Estimates, from a fitted model

# ML-estimated volume per atom V₀ [Å³]; ML-estimated formation enthalpy [eV/at.]
K2UTe2O10 16.16 -1.98
Cs2U2Te0.04Se2.96O16 17.48 -1.93
U0.8Np0.2O2 13.54 -3.73
Th2CuN3 15.85 -1.49
P21/c NiPa2H20N2O12F2 8.86 -1.45
USe6O6F30 15.43 -1.82
PuMn2Si2 16.14 -0.54
Ti0.5U0.5I4O15 15.59 -0.79
P-1 NaUGaP2O10 13.52 -2.69
F6NpO3V 14.78 -2.92
SrUF5 14.62 -4.10
ThInCu2 19.42 -0.32
ThRu2P2 16.58 -1.08
CsUV2BO10 16.35 -2.71
V2CdNp2O10 13.24 -2.78
Ho3UO7 14.05 -3.84
Ag2Pu(Cl2O)2 22.2 -1.44
Cs2UGe4 31.6 -0.35
Th2Ga17 18.94 -0.29
Eu2ThGe2 28.0 -0.81
NpH5CCsF5 13.27 -1.96
Th3Al2Ni6 17.23 -0.55
LiAgUSe3 23.6 -1.18
KU2B10Se24 24.2 -0.47